Machine-learning estimates, not calculations

estimated r2SCAN+rVV10 run on P-4m2 AlInP2(100) [zincblende (110)] on Pnma Ca3SiO(001) finished: work of separation = 1.35 J/m^2
estimated r2SCAN+rVV10 run on bcc Na(110)/hexagonal Cd(10-10) finished: work of separation = 0.85 J/m^2
estimated r2SCAN+rVV10 run on bcc W(100)/tetragonal Hf2Ge(101) finished: work of separation = 5.01 J/m^2
estimated r2SCAN+rVV10 run on tetragonal CoPt(001)/orthorhombic RuB2(110) finished: work of separation = 4.48 J/m^2
estimated r2SCAN+rVV10 run on fcc Pd(111)/tetragonal NbP(001) finished: work of separation = 4.98 J/m^2
estimated r2SCAN+rVV10 run on rhombohedral Bi(0001)/cubic TmMg(110) finished: work of separation = 1.48 J/m^2
estimated r2SCAN+rVV10 run on P42/mnm V8N(100) on Fm-3m Ag(100) finished: work of separation = 3.19 J/m^2
estimated r2SCAN+rVV10 run on hexagonal Ta2AlC(0001)/rutile RuO2(110) finished: work of separation = 4.92 J/m^2
estimated r2SCAN+rVV10 run on P-6m2 ZrTe(10-10) on Im-3m Nb(100) finished: work of separation = 1.86 J/m^2
estimated r2SCAN+rVV10 run on orthorhombic Cu3Ge(100)/hexagonal Nb5N6(10-12) finished: work of separation = 1.86 J/m^2
estimated r2SCAN+rVV10 run on orthorhombic LaOS(110)/tetragonal ZnF2(101) finished: work of separation = 0.84 J/m^2
estimated r2SCAN+rVV10 run on AuCu3-type TmIn3(110)/trigonal Ti6O(0001) finished: work of separation = 2.89 J/m^2
estimated r2SCAN+rVV10 run on Pm-3m ScPt(110) on Im-3m Fe(100) finished: work of separation = 3.2 J/m^2
estimated r2SCAN+rVV10 run on B2 TiTc(110)/rhombohedral KErTe2(10-14) (remark: this method failed a lab check: work of separation) finished: work of separation = 1.64 J/m^2
estimated r2SCAN+rVV10 run on Pm-3m ZrRu(100) on I4/mmm Pt2Si(100) finished: work of separation = 4.15 J/m^2
estimated r2SCAN+rVV10 run on Ce(111)/HfSi(210) (remark: this method has passed no lab check, and failed one on pairs that react) finished: work of separation = 2.81 J/m^2